Estimates, from a fitted model

Columns: ML-estimated band gap [eV]; ML-estimated total thermal conductivity [W/(m K)]; ML-estimated enthalpy of formation [eV atom⁻¹]
Mg0.01Zn0.99Se: 2.71, 10.9, -0.87
KAg2P0.95As0.05S4: 2.89, 0.498, -0.59
RbGa2Ag3Te5: 1.27, 0.349, -0.43
Fe3Ag2Si2Se8: 1.62, 1.00, -0.43
CdAl2H8: 4.79, 3.50, 0.04
Rb3Au2I9: 1.21, 0.438, -0.76
Li2Cd2Se3: 2.13, 1.99, -0.99
YPO3 (No. 11): 5.68, 4.18, -3.21
RbAs0.94V0.06O2: 2.44, 1.46, -1.72
Zn0.91Cd0.09S: 3.41, 7.0, -1.02
Rb3CaFe2As3: 0.55, 2.03, -0.57
Sb2S0.26Se2.74: 1.17, 0.80, -0.26
Al0.94In0.06As: 2.24, 24.2, -0.56
SrPtS3: 1.33, 2.46, -1.10
Ni0.98Sn0.02N12 (P6/mmm): 3.66, 4.16, 0.64
FeAsSe3: 0.78, 3.13, -0.27
Tm0.9Ho0.1V2BiO8 (No. 141): 2.69, 2.64, -2.56
CsAsS2: 2.63, 0.98, -0.77
Y0.01Cr0.99O3: 1.41, 4.44, -1.55
Mo0.43W0.57S2: 2.03, 78, -0.94
Na3CdAsSe4: 2.17, 0.65, -0.83
ordered KIn0.5Ga0.5Te2: 1.65, 0.83, -0.81
Sn1.11Ge0.89O4: 3.95, 38.9, -1.97
Zn0.94Cd0.06O: 3.05, 15.8, -1.77
CrBiO2.95S0.05: 1.54, 1.85, -1.79
Rb2NaNdI3Cl15: 2.77, 0.466, -1.28
ErFeO2.25S0.75: 1.39, 2.90, -2.53
Ta0.5025P0.1675Se2: 1.15, 1.28, -0.54
Rb2HfCl6: 5.25, 0.88, -2.30
Sr3FeS4Cl: 1.56, 1.32, -1.97
Se0.3Te2.7Al2O: 1.47, 1.18, -1.08
Cs2Pd0.03Pt0.97Br6: 1.76, 0.58, -1.21